compound  space group  system  theory  remark  result
Cr1 O5 Sn1 Sr1  P63mc, hexagonal  -  ML-r²SCAN+U  -  estimated band gap E_g 0.72 eV
Ga0.5625In0.4375P–Ge heterointerface grown on GaAs(001)  -  -  ML-HSE06 with spin–orbit coupling  this method failed a lab check  CBO (Ge relative to In0.4375Ga0.5625P) -0.22 eV
Ti2GaN  P63/mmc  -  ML-DFT-PBEsol  -  electrical resistivity at 300 K 20.9 μΩ-cm
cubic PtP2(110)/orthorhombic Ni2Si(001) interface  -  -  ML-r²SCAN+rVV10  this method failed a lab check  separation work 3.07 J/m²
Pt1 Sn1 Y1  P-4m2, tetragonal  -  ML-DFT-PBEsol  -  modulus of rigidity (G) 44.6 GPa
amorphous Zr40Ba32W28 oxynitride with 47% N  -  -  ML-DFT-r2SCAN  a learned potential made the glass  static dielectric constant 17.7
AlGaN2(10-10) covered by TiPdGe  -  -  ML-r²SCAN with HSE06 band edges  this method failed a lab check  E_c − E_F at the interface 1.53 eV
2L-Fe2I5  -  -  ML-r²SCAN+rVV10  this method failed a lab check  interfacial work of separation 0.214 J/m²
C4H6HgN8S2  P21/c, monoclinic  -  ML-r²SCAN+rVV10  -  E_form 0.09 eV/atom
B1 La1 Pt2 Zn2  P4/mmm, tetragonal  boron vacancy hopping, path: the easiest  ML-r²SCAN on a learned potential's paths  -  activation energy for migration 1.79 eV
Al1 As3 Bi1 Sn1  Imm2, orthorhombic  (011) surface plane  ML-RPBE  -  RPBE ΔE_ads(*Cl) -0.86 eV
As2 S3 Sc6 Si1  C2/m, monoclinic  -  ML-DFT-r2SCAN  -  free-carrier plasma frequency 4.15 eV